ML estimates for materials that may not exist (not simulated directly)

formula	functional	remark	effective metal work function [eV]
calcium monosilicide/amorphous zirconia	ML-r²SCAN	a learned potential made the glass; this method failed a lab check	3.56
crystalline IrRe/amorphous alumina, interfacial oxygen 2 nm⁻²	ML-r²SCAN	a learned potential made the glass; this method failed a lab check	5.13
crystalline Tc3Nb on amorphous HfO2	ML-r²SCAN	a learned potential made the glass; this method failed a lab check	4.14
crystalline AgTi on amorphous HfO2	ML-r²SCAN	a learned potential made the glass; this method failed a lab check	3.68